| crystal | space group | system | method | remark | result |
|---|---|---|---|---|---|
| MnV<sub>5</sub>CoIr<sub>5</sub>Ru<sub>6</sub> | P-4m2, #115 | - | ML-PBEsol | - | resistivity at 300 K 30.7 μΩ cm |
| Y<sub>2</sub>Al<sub>3</sub>Fe<sub>7</sub>IrAu | P3m1, #156 | - | ML-r2SCAN | - | energy of formation -0.29 eV per atom |
| Mo alloyed with Na (T = 650 K) | - | - | ML-r2SCAN | - | free energy of segregation to grain boundaries -1.14 eV |
| AgInSe<sub>2</sub>(101) with a RbTmO<sub>2</sub>(0001) overlayer | - | - | ML-r2SCAN+rVV10 | this method failed a lab check | work of separation 0.36 J/m² |
| Zn<sub>3</sub>Cd<sub>3</sub>Hg<sub>4</sub>Se<sub>10</sub> | Amm2, #38 | - | ML-r2SCAN+rVV10 | - | energy of formation -0.53 eV per atom |
| rhombohedral Ga$_2$InAlSb$_2$P$_2$ | R3m, no. 160 | point defect Sb$_\text{In}$ | ML-r2SCAN+rVV10 with HSE06 band edges | further charges may be stable | transition level above valence band (+1/0) 0.56 eV |
| AlRhTeO<sub>6</sub>(0001) surface | P-31c, #163 | - | ML-r2SCAN | - | ionization potential 7.10 eV |
| AuGeSe<sub>3</sub> | P2<sub>1</sub>/c, #14 | temperature: 300 | ML-r2SCAN+rVV10 | - | mean lattice thermal conductivity with one isotope of each element at 300 K by the Boltzmann equation in r2SCAN 0.91 W/(m K) |